Estimates, from a fitted model

ML-estimated formation enthalpy [eV per atom]:
La4Ho2S9 | -2.42
GaO2 | -1.75
F6Na2Zn | -2.26
RbCaI3 | -1.82
ScI3 | -1.40
KGaH2CO5 | -1.74
Fe2Pb2O7 | -1.28
AlMo2H4NO8 | -1.71
BiS | -0.30
Dy2Se2S | -2.22
GaPb3F9 | -2.49
B3Al2 | -0.11
RbZnN | -0.15
CoPO3 | -2.03
CoSiPd2 | -0.46
NaSmO2 | -3.03
Y2Cu2Pd (Immm, no. 71) | -0.51
PbCl | -0.85
Hg3Mn5 | -0.03
In2Ge2Te7 | -0.24
Os0.07Sn0.93O2 | -1.92
YIr3 | -0.56
ErTl3Cl6 | -1.67
K3ClO (Pm-3m) | -1.67
Ni3Rh | -0.02
SiNiO3 | -2.38
V2Al5 | -0.26
GaC2 | 0.35
BCd3 | 0.06
CsAuBr4 | -0.88
Gd2Ta2O7 | -3.42
TbClS | -2.48